Machine-learning estimates, not calculations

When the cubic Rb2PtCl6(111)/4H-CdBr2(0001) [4H polytype] interface is calculated with estimated r2SCAN+rVV10, the interfacial work of separation is 0.22 J m-2.
When Cu(111) on MoB2(01−12) (rhombohedral MoB2 structure) is calculated with estimated r2SCAN+rVV10 (remark: this method has passed no lab check, and failed one on pairs that react), the interfacial work of separation is 3.23 J m-2.
When the fluorite-type PtIn2(111)/orthorhombic Ir2Si(100) interface is calculated with estimated r2SCAN+rVV10, the interfacial work of separation is 2.61 J m-2.
We ran estimated r2SCAN+rVV10 on Fm-3m LaMg3(100) on Pm-3n Nb3Sn(100) and found that its interfacial work of separation is 2.63 J m-2.
When the cubic Fe(100)/orthorhombic NiFe2O4(100) [spinel (110)] interface is calculated with estimated r2SCAN+rVV10 (remark: this method failed a lab check: work of separation), the interfacial work of separation is 1.77 J m-2.
We ran estimated r2SCAN+rVV10 on Pm-3m Pd3Sn(100) on Fm-3m TaC(100) and found that its interfacial work of separation is 2.91 J m-2.
When the tetragonal V8N(100)/tetragonal GeO2(100) interface is calculated with estimated r2SCAN+rVV10 (remark: this method failed a lab check: work of separation), the interfacial work of separation is 5.12 J m-2.
When P-3m1 PtTe2(0001) on P63/mmc Sc2O2S(0001) is calculated with estimated r2SCAN+rVV10 (remark: this method failed a lab check: work of separation), the interfacial work of separation is 0.28 J m-2.
We ran estimated r2SCAN+rVV10 on the hexagonal Ru(10-10)/cubic YbHg(110) interface and found that its interfacial work of separation is 3.26 J m-2.
We ran estimated r2SCAN+rVV10 on the orthorhombic YGe3(010)/cubic LaRu2(111) interface and found that its interfacial work of separation is 2.83 J m-2.
We ran estimated r2SCAN+rVV10 on the orthorhombic CaAg(111)/tetragonal PdHg(101) interface and found that its interfacial work of separation is 1.85 J m-2.
We ran estimated r2SCAN+rVV10 on the hexagonal Pd2Si(10-10)/monoclinic HfO2(10-1) interface (remark: this method failed a lab check: work of separation) and found that its interfacial work of separation is 1.78 J m-2.
We ran estimated r2SCAN+rVV10 on the cubic InP(110)/orthorhombic MgTi2O5(001) interface and found that its interfacial work of separation is 0.55 J m-2.
We ran estimated r2SCAN+rVV10 on the rutile IrO2(101)/tetragonal CrO2(100) interface and found that its interfacial work of separation is 1.73 J m-2.
We ran estimated r2SCAN+rVV10 on P63/mmc Ti3Al(0001) on P21/c MoO2(010) and found that its interfacial work of separation is 4.35 J m-2.
When the hexagonal AlN(11-20)/tetragonal Li2CN2(101) interface is calculated with estimated r2SCAN+rVV10, the interfacial work of separation is 1.14 J m-2.
When the 1T-PtTe2(0001)/rhombohedral KDyS2(0001) interface is calculated with estimated r2SCAN+rVV10 (remark: this method failed a lab check: work of separation), the interfacial work of separation is 0.28 J m-2.
When La(001) on HfO2(−111) (baddeleyite structure) is calculated with estimated r2SCAN+rVV10 (remark: this method failed a lab check: a work of adhesion's change between two substrates), the interfacial work of separation is 1.55 J m-2.
When the tetragonal ZnGeAs2(100)/cubic NaCl(100) interface is calculated with estimated r2SCAN+rVV10, the interfacial work of separation is 0.2 J m-2.
When the hexagonal La10Si8O3(10-10)/fcc Pt(110) interface is calculated with estimated r2SCAN+rVV10, the interfacial work of separation is 4.38 J m-2.
When the hexagonal WC(10-11)/orthorhombic FeB(001) interface is calculated with estimated r2SCAN+rVV10, the interfacial work of separation is 4.04 J m-2.
When Fd-3m LuRh2(110) on P-3m1 Sb2Te(0001) is calculated with estimated r2SCAN+rVV10, the interfacial work of separation is 2.45 J m-2.
When Pbam Y4C5(100) on Pm-3m NiAl(111) is calculated with estimated r2SCAN+rVV10, the interfacial work of separation is 2.01 J m-2.
We ran estimated r2SCAN+rVV10 on the hexagonal Sm(0001)/hexagonal Sr(0001) interface and found that its interfacial work of separation is 1.3 J m-2.
When the tetragonal CaHCl(001)/cubic RbF(100) interface is calculated with estimated r2SCAN+rVV10, the interfacial work of separation is 0.22 J m-2.
We ran estimated r2SCAN+rVV10 on the orthorhombic Ti6Ge5(010)/orthorhombic Cs2Se3(010) interface (remark: this method failed a lab check: work of separation) and found that its interfacial work of separation is 1.03 J m-2.
When the η′-Cu6Sn5(100)/tetragonal AlInP2(112) [zincblende (110)] interface is calculated with estimated r2SCAN+rVV10 (remark: this method failed a lab check: work of separation), the interfacial work of separation is 1.19 J m-2.
When the cubic CoCr2O4(110)/tetragonal Sr3Ti2O7(001) interface is calculated with estimated r2SCAN+rVV10, the interfacial work of separation is 1.25 J m-2.
We ran estimated r2SCAN+rVV10 on TiSi-terminated Mn5Si3-type Ti5Si3(10−11) with a Pd(001) overlayer (remark: this method has passed no lab check, and failed one on pairs that react) and found that its interfacial work of separation is 4.59 J m-2.
We ran estimated r2SCAN+rVV10 on rock salt-type HfN(110) with a La(111) overlayer (remark: this method has passed no lab check, and failed one on pairs that react) and found that its interfacial work of separation is 3.14 J m-2.
We ran estimated r2SCAN+rVV10 on the orthorhombic Mo2C(010)/α-Ti3AlC2(0001) interface and found that its interfacial work of separation is 4.66 J m-2.
We ran estimated r2SCAN+rVV10 on F-43m InSb(111)A on Fm-3m Na2Te(111) and found that its interfacial work of separation is 0.46 J m-2.